Properties predicted by machine learning for known or invented materials (not simulated directly):

We ran ML-DFT-r2SCAN on tetragonal Ge2RhPt3Si4 [No. 115] and found that its B_0 is 169 GPa.

We ran ML-r2SCAN and HSE06 on monoclinic Sr2Gd(BO3)2Cl [No. 11] and found that its electronic part of the relative permittivity (ε_el) is 2.92.

We ran ML-DFT-HSE06 on rhombohedral cesium lutetium telluride (CsLuTe2) [No. 166] and found that its electronic part of the relative permittivity (ε_el) is 5.78.

When rhombohedral Ti-In-Fe-Cr compound TiInFeCr [No. 166] is calculated with ML-DFT-r2SCAN, the ħω_p is 2.10 eV.